Machine-learning estimates for known or invented materials

## (Li,Al)Ox-inserted amorphous SiO2/HfO2 (inserted cations: 75% Li, 25% Al)
ML-r2SCAN meta-GGA results
remark: a learned potential made the glass; this method failed a lab check; the HfO2 is largely crystalline
threshold-voltage change (ΔVTH): -0.67 V

## GaMg11S4Se8 in P1
ML-HSEsol results
ΔHf: -1.4 eV/atom

## Ra2ScRuO6 in P21/c, (11-3) surface
ML-r2SCAN meta-GGA results
surface energy γ: 1.2 J/m^2

## CaO14P4SrZn2 in P-1, Li-on-Sr substitution (LiSr)
ML-r2SCAN with HSE06 band edges results
remark: further charges may be stable
(0/−) level relative to the valence band maximum: 1.7 eV

## AlBaO4Sm(001) slab in P212121
ML-r2SCAN meta-GGA results
surface energy γ: 1.1 J/m^2

## BaY/a-ZrO2 interface, with 4.5 O/nm² at the interface
ML-r2SCAN meta-GGA results
remark: a learned potential made the glass
unrelaxed W_sep: 3.7 J/m^2

## amorphous 53SrO-39SiO2-8MgO (mol%)
an ML model of a learned potential results
density ρ: 3.7 g/cc

## B2HgO4(331) slab in Fd-3m
ML-r2SCAN meta-GGA results
surface energy γ: 0.7 J/m^2

## W in Im-3m, dilute Ru impurity
ML-r2SCAN meta-GGA results
heat of solution with respect to the pure elemental solute: 0.9 eV

## amorphous SiO2/HfO2 with an oxide layer of 50% Li and 50% Zr
ML-r2SCAN meta-GGA results
remark: a learned potential made the glass; this method failed a lab check; the HfO2 is largely crystalline
threshold-voltage change (ΔVTH): -0.56 V

## CrFeIrO4 in P21
ML-r2SCAN+U results
ΔHf: -1.6 eV/atom

## Li4Mo9Te12(01-11) slab in P-3
ML-r2SCAN meta-GGA results
surface energy γ: 0.3 J/m^2

## FeS4V2 in P1, Zn in an interstitial position (Zn(i))
an ML model of the study of a defect (r2SCAN+rVV10, against HSE06's band edges) results
remark: further charges may be stable
E_f(defect) at EF = (EV + EC)/2 for the most favorable chemical potentials: 2.0 eV

## amorphous Si14Sb28Te58
an ML model of a learned potential results
density ρ: 5.3 g/cc

## CsAg3S2 in C2/m
ML-r2SCAN meta-GGA results
shear modulus: 13 GPa

## Be23Si3P14 in Pm
ML-r2SCANh results
predicted band-gap energy: 0.9 eV

## Cl4I2Sr3(210) slab in P42/mnm
ML-r2SCAN meta-GGA results
surface energy γ: 0.3 J/m^2

## ordered Hf2.5Zr1.5N(20-1) slab in C2/m
ML-r2SCAN meta-GGA results
r²SCAN ΔE_ads(H): -1.4 eV

## Rh(001) on a MgGa2O4(001) substrate
ML-r2SCAN+rVV10 with HSE06 band edges results
Schottky barrier height for electrons: 1.9 eV

## C4OZr5(0001) slab in R-3m
ML-r2SCAN meta-GGA results
r²SCAN ΔE_ads(F): -3.1 eV

## Ca5TiGeTe4Se4 in C2/m, (101) surface
ML-r2SCAN+rVV10 results
surface energy γ: 0.5 J/m^2

## amorphous Ge31Sb4Se60Ga5
ML-r2SCAN+D3 results
remark: a learned potential made the glass
per-atom formation energy: -0.2 eV/atom

## Ni(100)–1L-SnS2 interface
ML-r2SCAN+rVV10 with HSE06 band edges results
remark: this method failed a lab check
Schottky barrier height for electrons: 0.7 eV

## Br2FGeRb in Cm
ML-r2SCAN+rVV10 results
B0: 15 GPa

## amorphous La30B27Si23Al20 oxynitride with 31% N
ML-r2SCAN meta-GGA results
remark: a learned potential made the glass
dielectric constant κ (static): 13

## amorphous Ti31Te32Se37
ML-r2SCAN with HSE06's shift results
remark: a learned potential made the glass; this method failed a lab check
predicted band gap energy by the Tauc method: 1.3 eV

## amorphous Si59B32Al9 oxynitride with 46% N
ML-r2SCAN with HSE06's shift results
remark: a learned potential made the glass; this method failed a lab check
predicted band gap energy by the Tauc method: 5.2 eV

## HfNd3O7 in Pm
ML-r2SCAN meta-GGA results
hole effective mass: 4 m_e

## AgBi2Cs4Na in C2/m, Ag vacancy (VAg), in the growth that favours it most
ML-r2SCAN+rVV10 with HSE06 band edges results
remark: further charges may be stable
formation energy for EF in the middle of the band gap: 0.6 eV

## AgAlMn2Se4 in I-42m
ML-r2SCAN+rVV10, averaged at 300 K results
average hole effective mass: 2.3 m_e

## CuMnS2 in I-42d, one copper and one manganese atom with their lattice sites swapped, charge: 0
ML-r2SCAN meta-GGA results
antisite pair formation energy (nearby sites): 0.3 eV

## amorphous B64Si19K17 oxide
ML-r2SCAN+rVV10 results
remark: a learned potential made the glass
density ρ: 2.1 g/cc